Output of a DFT surrogate (not first-principles results).

With ML-r²SCAN+rVV10, we obtain for a GaSi2AsTe6(10-10) slab [R3] a surface energy γ of 0.35 J m-2.

With ML-r2SCAN, we obtain for the (001) surface of CsAs(SbO4)2 [C2/m] (from the bulk band edges) an ionization potential (IP) of 4.62 eV.

Calculations on Na2TiO(P2O7) [P21/c] with ML-r²SCAN+U and HSE06 yield a high-frequency relative permittivity of 2.77.

With ML-r²SCAN+rVV10, we obtain for the NbB(111)–Ni(111) interface (remark: this method failed a lab check) an ideal work of separation of 4.63 J m-2.

With ML-HSE06, we obtain for Mo4CaN5F3 [Cm] an estimated VBM–CBM gap of 0.49 eV.

With ML-r²SCAN+rVV10 with HSE06 band edges, we obtain for the RuAl(110)/1L GaSe junction (remark: this method failed a lab check) an electron injection barrier of 1.00 eV.

Calculations on InAlAs2(001) covered by VIr with ML-r²SCAN with HSE06 band edges (remark: this method failed a lab check) yield an electron injection barrier of 0.59 eV.

With ML-r²SCAN+rVV10 with HSE06 band edges, we obtain for R-3m Sb2Te3(0001) on Pnma SrZrO3(010) a valence band offset (Sb2Te3 relative to SrZrO3) of 1.85 eV.

Calculations on O vacancy in Ba3Ca3As4P2O21 [P-1] with ML-DD-RSH-CAM (remark: further charges may be stable) yield an acceptor ionization energy (0/−) of 6.94 eV.

Calculations on a film of BP(110) on BaNiO3(10-10) with ML-r²SCAN+rVV10 (remark: this method failed a lab check) yield an ideal work of separation of 0.47 J m-2.

Calculations on InAs0.5P0.5/Hg0.375Zn0.125Cd0.5Se0.5625Te0.4375 on InAs(001) with ML-HSE06 + spin-orbit coupling (remark: this method failed a lab check) yield a valence band offset (InAs0.5P0.5 relative to Hg0.375Zn0.125Cd0.5Se0.5625Te0.4375) of -0.08 eV.

With ML-r2SCAN, we obtain for Zr2Sc2GeSi2S [Cmcm] a heat of formation of -1.21 eV per atom.

With ML-r2SCAN, we obtain for a neutral Zn-site vacancy (V_{Zn}) in Mo3ZnP3 [P63/m] (Zn-rich regime) a formation energy E_f of 0.56 eV.

Calculations on C12H12Cu3N8 [P-1] with ML-r²SCAN+rVV10 yield an effective mass (holes) of 8.6 m0.

Calculations on Sm2La2RaO7 [P42/mnm] with ML-HSE06 yield a high-frequency relative permittivity of 3.93.

With ML-r²SCAN with HSE06 band edges, we obtain for GaP(110) covered by HfRh3 (remark: this method failed a lab check) an electron injection barrier of 1.19 eV.

Calculations on the TiTe2/1L PdSe2 junction with ML-r²SCAN+rVV10 with HSE06 band edges (remark: this method failed a lab check) yield an electron injection barrier of 1.28 eV.

Calculations on the junction between AlP0.625As0.375 and GaSb0.8125As0.1875 on InP(001) with ML-HSE06 + spin-orbit coupling (remark: this method failed a lab check) yield a valence band offset (AlAs0.375P0.625 relative to GaAs0.1875Sb0.8125) of -1.25 eV.

With ML-HSE06 + spin-orbit coupling, we obtain for the junction between Ge0.25Si0.75 and Ge0.75Si0.25 on Si0.75Ge0.25(110) (remark: this method failed a lab check) a valence band offset (Si0.75Ge0.25 relative to Si0.25Ge0.75) of -0.52 eV.

Calculations on Mo2InKO8 [Pnma] with ML-HSE06 yield an estimated VBM–CBM gap of 5.33 eV.

With ML-HSE06, we obtain for MgNa2Cl4 [Imma] an estimated VBM–CBM gap of 6.41 eV.

With ML-r²SCAN with HSE06 band edges, we obtain for 3C-SiC(100) covered by Pd2B (remark: this method failed a lab check) an electron injection barrier of 0.56 eV.

Calculations on a SrGe2O3(110) slab [Cmmm] (from the bulk band edges) with ML-r2SCAN yield an ionization potential (IP) of 4.18 eV.

With ML-r²SCAN with HSE06 band edges, we obtain for LaSi on c-BN(001) (remark: this method failed a lab check) an electron injection barrier of 3.35 eV.

Calculations on AlGaN2(10-10) covered by VB with ML-r²SCAN with HSE06 band edges (remark: this method failed a lab check) yield an electron injection barrier of 1.68 eV.

With ML-r²SCAN+rVV10, we obtain for Cd3Zn4Te3S4 [Cc] (remark: without LO-TO splitting) a highest phonon wavenumber at q = 0 (without LO–TO splitting) of 307 1/cm.

With ML-r2SCAN, we obtain for Sr2N2S [C2/c] an effective mass (holes) of 2.69 m0.

With ML-r2SCAN, we obtain for a RuCrSc4O10(010) slab [Pmmn] (from the bulk band edges) an ionization potential (IP) of 5.28 eV.

Calculations on Bi9Na7C2S21 [C2/m] with ML-r2SCAN (remark: without LO-TO splitting) yield a highest phonon wavenumber at q = 0 (without LO–TO splitting) of 1086 1/cm.

Calculations on melt-quenched amorphous Hf21.5La16.9O48N13.6 with ML-r²SCAN+rVV10 (remark: a learned potential made the glass) yield a Young's modulus of 108 GPa.

With an ML model of a dielectric-dependent hybrid + spin-orbit coupling, we obtain for the junction between SrHf0.75Zr0.25O3 and Sr0.5Ba0.5HfO3 on SrTiO3(001) (remark: this method failed a lab check) a valence band offset (SrZr0.25Hf0.75O3 relative to Ba0.5Sr0.5HfO3) of -0.01 eV.

With ML-r2SCAN, we obtain for CsTlGe2Te3 [R-3c] an average electron effective mass of 0.44 m0.